Machine-learning estimates, not calculations

| compound | symmetry | case | functional | result |
|---|---|---|---|---|
| wurtzite GaN | - | +2 state of Se interstitial | ML-estimated HSE06 | diffusion barrier 1.28 eV |
| HfO2 | Pca21 | Fe(Hf) diffusing via V(Hf), q = 0, polar orthorhombic | ML-r2SCAN | migration energy 2.78 eV |